Estimates, from a fitted model

Table. ML-estimated enthalpy of formation from the elements [eV/at.].
YGe₂₉Rh₁₀ is -0.33
GeMo₂F₁₆ is -2.48
Li₂HfN₂ is -1.35
BaCrFeF7 is -3.21
BaMg2As2O8 is -2.47
Cs₂KYCl₆ is -2.51
La₁₀S₁₄O is -2.59
AuGe₂ is 0.01